# Predictions of a model fitted to DFT

formula & symmetry & system & theory & valence band maximum below the vacuum level [eV] \\
\hline
MgZn2Te2S(100) slab & Cmc2_1 & - & ML-r²SCAN+rVV10 & 6.00 \\
SrSeO4·5H2O(011) slab & P-1 & - & ML-r²SCAN+rVV10 & 7.14 \\
Cd15Te12P4S13(21-2) slab & P-1 & - & ML-r2SCAN meta-GGA & 5.46 \\
GeF4 & I-43m & (110) surface & ML-r2SCAN meta-GGA & 10.27 \\
ordered AgGa0.5Al0.5S2(102) slab & I-4 & - & ML-r²SCAN+rVV10 & 5.98 \\
CaRu3Br6Cl2(0001) slab & R-3m & - & ML-r²SCAN+D4 & 5.22 \\
HfMo2O8(0001) slab & P-3m1 & - & ML-r2SCAN meta-GGA & 9.32 \\
Na5Sc3SO10(010) slab & Pmc2_1 & - & ML-r²SCAN+rVV10 & 4.05 \\